1. Fe3NiBr11 (space group P1): ML-r2SCAN+U+rVV10 and HSE06 high-frequency relative permittivity 4.06
2. CaO(100) deposited on TaC(100): ML-r2SCAN+rVV10 (remark: this method failed a lab check) ideal work of separation 0.90 J m⁻²
3. AuAlTe2 (space group C2/c): ML-r2SCAN+rVV10 elastic shear modulus 11.6 GPa
4. ordered Mg0.5Zn0.5I2 (space group Cmmm): ML-r2SCAN+rVV10 κL (avg., isotopically pure, 300 K, r2SCAN-BTE) 1.14 W/(m K)
5. SrF2(111)/CdCN2(11-20) junction: ML-r2SCAN+rVV10 with HSE06 band edges Ev(SrF2) - Ev(CdCN2) -4.11 eV
6. YNi3Pd2 (space group Cmmm): ML-r²SCAN estimated band-gap energy 0.00 eV
7. interface of Ga0.5625In0.4375Sb with AlSb, coherently strained to (001)-oriented InAs: ML-HSE06 + spin-orbit coupling (remark: this method failed a lab check) Ec(AlSb) - Ec(In0.4375Ga0.5625Sb) 0.50 eV
8. Zr2PdGe2(301) slab (space group P4/mbm): ML-r²SCAN work function 4.04 eV
9. Sc3Al22Re10Si12(11-20) slab (space group P3m1): ML-r²SCAN work function 4.39 eV
10. CaYZn2In (space group Fmmm): ML-r²SCAN plasma frequency 3.76 eV
11. K2NaY2B3 (space group P-1), (01-1) surface: ML-r²SCAN work function 2.53 eV
12. interface of AlSb0.4375As0.5625 with GaP0.5625As0.4375, coherently strained to (001)-oriented GaP: ML-HSE06 + spin-orbit coupling (remark: this method failed a lab check) Ev(AlAs0.5625Sb0.4375) - Ev(GaAs0.4375P0.5625) 0.55 eV